Properties predicted by machine learning (not simulated directly)

## Bi31RuO48 [R3], O vacancy
ML-r2SCAN with HSE06 band edges results
remark: further charges may be stable
transition level above valence band (+1/0): 1.76 eV

## sodium indium tin selenide NaInSnSe4 [I-4], sodium on the tin site
ML-DD-RSH-CAM results
remark: further charges may be stable
transition level above valence band (+1/0): 1.17 eV

## BaMgGe [Pnma], Sr on Ba's site
ML-hybrid DFT (HSE06) results
remark: further charges may be stable
transition level above valence band (+1/0): 0.01 eV

## aluminum gallium arsenide Al3GaAs4 [P-43m], arsenic vacancy
ML-DD-RSH-CAM results
remark: further charges may be stable
transition level above valence band (+1/0): 1.31 eV

## C17H15N7O [P-1], H on C's site
ML-r2SCAN with HSE06 band edges results
remark: further charges may be stable
transition level above valence band (+1/0): 0.90 eV

## silver cadmium aluminum telluride AgCd2AlTe4 [I-42m], strontium on the silver site
ML-hybrid DFT (HSE06) results
remark: further charges may be stable
transition level above valence band (+1/0): 1.83 eV

## Ba3Ti2O7 [Fmm2], Nb on Ti's site
ML-hybrid DFT (HSE06) results
remark: further charges may be stable
transition level above valence band (+1/0): 3.54 eV

## HgBe2Se3 [Cc], P on Hg's site
ML-hybrid DFT (HSE06) results
remark: further charges may be stable
transition level above valence band (+1/0): 1.48 eV

## ScTaO4 [Pnc2], N on O's site
ML-hybrid DFT (HSE06) results
remark: further charges may be stable
transition level above valence band (+1/0): 1.66 eV

## cadmium titanium oxide Cd2TiO4 [P4322], interstitial oxygen
ML-r2SCAN with HSE06 band edges results
remark: further charges may be stable
transition level above valence band (+1/0): 0.95 eV

## Cd3SiO5 [P4/nmm], lithium on the cadmium site
ML-hybrid DFT (HSE06) results
remark: further charges may be stable
transition level above valence band (+1/0): 0.13 eV

## strontium hafnium oxide Sr2HfO4 [I4/mmm], chlorine on the oxygen site
ML-hybrid DFT (HSE06) results
remark: further charges may be stable
transition level above valence band (+1/0): 5.13 eV

## AlSiP3 [Pnma], oxygen on the phosphorus site
ML-hybrid DFT (HSE06) results
remark: further charges may be stable
transition level above valence band (+1/0): 0.78 eV

## scandium vanadium oxide ScVO4 [P2/c], oxygen vacancy
ML-r2SCAN with HSE06 band edges results
remark: further charges may be stable
transition level above valence band (+1/0): 3.09 eV

## Cd3Te2Se [Cc], fluorine on the selenium site
ML-hybrid DFT (HSE06) results
remark: further charges may be stable
transition level above valence band (+1/0): 1.44 eV

## neodymium sulfide Nd10S19 [P42/n], fluorine on the sulfur site
ML-hybrid DFT (HSE06) results
remark: further charges may be stable; 4f levels left out
transition level above valence band (+1/0): 1.19 eV

## copper aluminum oxide CuAlO2 [P63/mmc], hydrogen interstitial defect
ML-r2SCAN with HSE06 band edges results
remark: further charges may be stable
transition level above valence band (+1/0): 1.03 eV

## strontium lead selenide SrPbSe2 [R-3m], selenium vacancy
ML-r2SCAN+rVV10 with HSE06 band edges results
remark: further charges may be stable
transition level above valence band (+1/0): 1.36 eV

## sodium lithium gallium hydride Na2LiGaH6 [R-3m], interstitial lithium
ML-hybrid DFT (HSE06) results
remark: further charges may be stable
transition level above valence band (+1/0): 3.37 eV

## HfTiSiO6 [P21212], oxygen vacancy
ML-hybrid DFT (HSE06) results
remark: further charges may be stable
transition level above valence band (+1/0): 4.10 eV

## GaAlP2 [I-42d], Si on Ga's site
ML-r2SCAN with HSE06 band edges results
remark: further charges may be stable
transition level above valence band (+1/0): 2.23 eV

## Ca4Ta2O9 [P21/c], F on O's site
ML-r2SCAN with HSE06 band edges results
remark: further charges may be stable
transition level above valence band (+1/0): 5.01 eV

## scandium aluminum titanium oxide ScAlTiO5 [Cmc21], interstitial scandium
ML-r2SCAN with HSE06 band edges results
remark: further charges may be stable
transition level above valence band (+1/0): 4.34 eV

## AgZnGaTe3 [Cm], Ga on Zn's site
ML-hybrid DFT (HSE06) results
remark: further charges may be stable
transition level above valence band (+1/0): 0.98 eV